{"formula": "GdSi–AlN(10-10) interface", "xc": "ML-r2SCAN with HSE06 band edges", "remark": "this method failed a lab check; 4f levels left out", "n-type SBH [eV]": 2.45}
{"formula": "Ir2Si–α-Ga2O3(0001) interface", "xc": "ML-r2SCAN with HSE06 band edges", "remark": "this method failed a lab check", "n-type SBH [eV]": 0.67}
{"formula": "Ti2In3Sc", "sg": "P-3m1", "case": "(01-11) surface plane", "xc": "ML-r²SCAN", "specific surface energy [J/m2]": 1.22}
{"formula": "amorphous Si81Ge19 oxide", "xc": "ML-r2SCAN with HSE06's shift", "remark": "a learned potential made the glass; this method failed a lab check", "estimated Eg (Tauc) [eV]": 6.22}
{"formula": "C16H28N2O5", "sg": "P21", "case": "(101) surface plane, from the bulk band edges", "xc": "ML-HSE06", "VBM depth below vacuum [eV]": 6.46}
{"formula": "amorphous La–Lu–Ti–O (21.2 at.% La, 10.4 at.% Lu, 6.9 at.% Ti and 61.4 at.% O)", "xc": "ML-r2SCAN+rVV10", "remark": "a learned potential made the glass", "E_form [eV/atom]": -3.68}
{"formula": "Ca2Bi2Te5", "sg": "P-3m1", "case": "at 300 K", "xc": "ML-r2SCAN+rVV10", "isotopically pure lattice thermal conductivity [W m-1 K-1]": 1.95}
{"formula": "ordered CdI0.5Cl1.5", "sg": "R-3m", "case": "chlorine self-interstitial", "xc": "ML-DD-RSH-CAM", "remark": "further charges may be stable", "acceptor ionization energy (0/1-) [eV]": 2.50}